Rough figures, taken from calculations and perturbed at random

monoclinic ZrO2, Al on Zr's site next to Si on Zr's site by approximate HSE06 -> E_B (neutral) 0.73 eV
bixbyite Y2O3, substitutional Hf on the Y site paired with an empty O lattice site at nearest-neighbour distance by approximate HSE06 -> neutral complex dissociation energy -0.02 eV
zinc-blende GaP, nearest-neighbor pair of substitutional O on the P sublattice and O substituting for P by approximate HSE06 -> binding energy (positive if they attract) (Fermi level at the valence band's top) 0.21 eV
silicon, single Sn atom replacing Si adjacent to a single Co interstitial by approximate HSE06 -> association energy for Sn_Si(0) + Co_i(+1) → Sn_Si–Co_i(+1) -0.14 eV
InGaZnO4 in P2/m, Al_Zn-V_Ga pair, an ordered alloy by approximate HSE06 (remark: Al_Zn–v_Ga can rearrange into a lower defect; the host may rearrange around v_Ga(0); v_Ga can rearrange into a lower defect) -> neutral complex dissociation energy 2.07 eV
In2O3 in Ia-3, Na on interstitial sites with charge +1, bixbyite by approximate HSE06 -> migration barrier (in all three dimensions) 1.04 eV
fluorite CaF2, Zr_int with charge +4 by approximate r2SCAN (remark: 2 of the search's elastic bands or relaxations gave no result, which could hide a lower path; In r2SCAN a form with the displaced host atom further from the guest, or the host further rearranged, lies up to 0.8 eV below the lowest compact form; The r2SCAN search in 324 sites also met a path whose top is at only about 2.4 eV; The lowest form's or the saddle's largest moves, in the smaller cell and then in HSE06, add up to over 0.8 Å, so HSE06's value is less sure) -> diffusion barrier (in all three dimensions) 2.44 eV
wurtzite GaN in P63mc, one N atom in an interstitial position as a nearest neighbour of Al substituting for Ga by approximate HSE06 -> binding energy (positive if they attract) (Fermi level at the conduction band's bottom) -0.13 eV
bulk 2H-MoS2, single Mo vacancy in the first coordination shell of one Ta atom in place of a host Mo atom by approximate HSE06 -> binding energy (positive if they attract) (Ta_Mo(-1) + v_Mo(0) + h⁺ → Ta_Mo–v_Mo(0)) 0.77 eV
zinc-blende GaSb, Ga on Sb's site next to Te on Sb's site by approximate HSE06 -> association energy for Ga_Sb(-2) + Te_Sb(+1) → Ga_Sb–Te_Sb(-1) 0.69 eV
bulk 2H-WS2, carbon in place of one sulfur atom next to nitrogen substituting for sulfur by approximate HSE06 -> energy gain upon C_S(0) + N_S(-1) → C_S–N_S(-1) 0.37 eV
Hf0.5Zr0.5O2 in hafnia's polar orthorhombic form, with Hf and Zr in alternate (001) planes, Si occupying one Hf site immediately neighbouring one Si atom in place of a host Hf atom by approximate HSE06 (remark: some electrons of Si_Hf–Si_Hf(-2) may be the host's own) -> fixed-charge binding energy for Si_Hf(-1) + Si_Hf(-1) → Si_Hf–Si_Hf(-2) 1.61 eV
alpha-quartz SiO2 in P3221, interstitial H next to interstitial H by approximate HSE06 (remark: the host may rearrange around H_i–H_i(-2)) -> fixed-charge binding energy (q = -2) -0.85 eV
MgO in Fm-3m, substitutional sodium on the magnesium sublattice beside substitutional nitrogen on the oxygen sublattice by approximate HSE06 -> ε(0/-1) above the valence band maximum 1.43 eV
Nb, vacancy-assisted In on Nb sites (with V_Nb), bcc by approximate r2SCAN -> energy barrier for diffusion (excluding formation) (in all three dimensions) 0.46 eV
wurtzite ZnO, V_Zn vacancy beside F substituting for O by approximate HSE06 -> reaction energy gain for F_O(+1) + v_Zn(-1) → F_O–v_Zn(0) 1.19 eV
rutile GeO2 in P42/mnm, oxygen vacancy by approximate HSE06 -> position of the +2/0 level above the VBM 2.4 eV
monoclinic HfO2, Sn_Hf-Cu_i pair by approximate HSE06 -> charge-conserving binding energy for Sn_Hf(0) + Cu_i(+2) → Sn_Hf–Cu_i(+2) 0.46 eV
hafnon (HfSiO4), nearest-neighbour configuration of a single Ti atom replacing Hf and a single P atom replacing Si by approximate HSE06 -> equilibrium binding energy at the valence band's top -0.33 eV
TiO2, mobile interstitial H with charge +1, anatase by approximate HSE06 -> kinetic barrier to long-range diffusion (within the (0 0 1) plane) 0.75 eV
beta-Si3N4 in P63/m, one B atom in place of a host Si atom and substitutional C on the N site on neighbouring sites by approximate HSE06 -> binding energy of the neutral pair 1.09 eV
SiGe, ordered as zinc blende (the real alloy is random), 1NN complex of As occupying one Si site with one P atom in place of a host Si atom by approximate HSE06 (remark: As_Si–P_Si(+1) can rearrange into a lower defect; As_Si–P_Si can rearrange into a lower defect; P_Si(+1) can rearrange into a lower defect) -> pair binding energy for a Fermi level at the conduction band's bottom -0.14 eV
C, Mn(i), q = 0, diamond-cubic, unpaired electrons: 1 by approximate HSE06 (remark: If the spin changes on the way, to 3 unpaired electrons, the barrier in r2SCAN could be as low as 1.38 eV; If the spin changes on the way, to 3 unpaired electrons, the barrier in HSE06 could be as low as 0.82 eV) -> kinetic barrier to long-range diffusion (in all three dimensions) 1.02 eV
4H-SiC, substitutional P on the Si site paired with the F-on-C substitution at nearest-neighbour distance by approximate HSE06 -> energy released by the reaction F_C(0) + P_Si(+1) → F_C–P_Si(+1) 1.35 eV
zinc-blende GaAs, first-neighbour pair formed by a vacancy on the As sublattice and B substituting for Ga by approximate HSE06 (remark: the host may rearrange around B_Ga–v_As(-1); B_Ga–v_As can rearrange into a lower defect; v_As can rearrange into a lower defect) -> complex binding energy with E_F at the conduction band's bottom -0.13 eV
W, Sn_W–V_W pair, bcc by approximate r2SCAN -> migration energy (in all three dimensions) 2.26 eV
bulk 2H-WSe2, complex of substitutional O on the Se sublattice and a H atom at an interstitial site by approximate HSE06 -> pair binding energy (O_Se(0) + H_i(0) → O_Se–H_i(0)) -0.53 eV
α-Al2O3, Mg_Al substitutional defect as a nearest neighbour of substitutional Ti on the Al site by approximate HSE06 -> energy lowering upon pairing, Mg_Al(-1) + Ti_Al(-1) → Mg_Al–Ti_Al(-2) -0.73 eV
β-Ga2O3, Li_Ga-S_O pair by approximate HSE06 (remark: Li_Ga–S_O(+6) may not be converged; S_O(+4) may not be converged; the host may rearrange around S_O(+4)) -> binding energy with the Fermi level at the host's own trapped hole's level 6.1 eV
cubic Sc2O3 in Ia-3, N at a site normally held by O next to a vacant O site by approximate HSE06 (remark: at or just beyond a band edge in HSE06) -> transition level for -1/-2 relative to the VBM 5.61 eV
h-BN in P63/mmc, C_B-V_B pair by approximate HSE06 -> transition level for -1/-2 relative to the VBM 3.8 eV
SrTiO3 in I4/mcm, Co interstitial carrying total charge +2, tetragonal, unpaired electrons: 1 by approximate r2SCAN (remark: The search reached its limit of time before it had tried every likely hop, so a lower path is likelier than usual; If the spin changes on the way, to 3 unpaired electrons, the barrier in r2SCAN could be as low as 1.56 eV; If the spin changes on the way, to 3 unpaired electrons, the barrier in HSE06 could be as low as 1.48 eV) -> activation energy for migration (in all three dimensions) 1.61 eV